Within ML-r2SCAN, Ag6LaF12 in No. 55 is found to have a K/μ of 4.92.

Within ML-r2SCAN, Mg6Si3Pd2Pt4 in No. 63 is found to have a K/μ of 2.50.

Within ML-r2SCAN+U, Fe4HfO8 in No. 137 is found to have a K/μ of 2.82.

Within ML-r2SCAN+U, BaMoF5 in No. 15 is found to have a K/μ of 3.63.